Wherever a method is named below, the value is a machine-learned estimate of what it would give, not a calculation or measurement. Some random noise has been added.

Method: ML-estimated HSE; property: total binding energy (neutral cluster relative to all its separate neutral parts, positive if bound); structure: the dopant-decorated vacancy N3AsV in germanium; value: 7.0 eV.
For the attachment energy (one extra neutral interstitial joining a neutral cluster, positive if bound) for α-Ge containing Nb at an interstitial site attached to a single SV defect, the ML-estimated HSE value is 2.8 eV.
Checked the ML-estimated HSE neutral-interstitial binding energy for the defect in diamond cubic Si made by adding an extra Mn atom between lattice sites to the vacancy-dopant cluster Zn3V and got 2.2 eV.
With ML-estimated HSE, the trap binding energy (last interstitial only, all species neutral, positive if trapped) for the Pt_i defect trapped by the vacancy-centred Bi3V cluster in diamond cubic Si (Fd-3m) is about 1.52 eV.
ML-estimated HSE | an interstitial Pt atom held at a monovacancy with four Bi substituted in its first shell in α-Ge | interstitial binding energy (relative to the existing neutral cluster and a distant neutral interstitial, positive if bound) | 1.29 eV
The binding energy of the complex for neutral pair from neutral constituents (positive means attraction) that ML-estimated HSE assigns to Co on a lattice site adjacent to Zn on a lattice site in silicon (Si) is 0.6 eV.
For the E_bind (positive = bound) for neutral pair from neutral constituents for a vanadium substitutional next to a cobalt interstitial in diamond cubic Si, the ML-estimated HSE value is 1.0 eV.
Property: interstitial detachment energy (cost of moving the added interstitial far from the cluster, all species neutral); system: α-germanium containing the F_i defect attached to a vacant site bordered by three Si in substitutional positions; ML-estimated HSE value: 2.5 eV.
At the ML-estimated HSE level, the E_bind for neutral pair from neutral constituents (positive means attraction) for the selenium–iron complex (Se_Ge–Fe_i) in diamond-cubic Ge is 0.9 eV.
For O on Ge's site next to interstitial Sc in zinc-blende SiGe (F-43m, an ordered alloy), we find the ML-estimated HSE association energy (neutral pair from neutral constituents, isolated defects minus complex) to be about 2.4 eV.
The trapping energy (energy released when the neutral cluster binds one more neutral interstitial) for diamond-cubic germanium containing an interstitial Cr atom attached to a vacancy whose nearest neighbours include two Si, according to ML-estimated HSE, is 4.0 eV.
Checked the ML-estimated HSE pair binding energy for neutral defects (energy cost of separating the pair) for Cr_Ge-O_Ge in zinc-blende GeSi (F-43m, an ordered alloy) and got 0.9 eV.
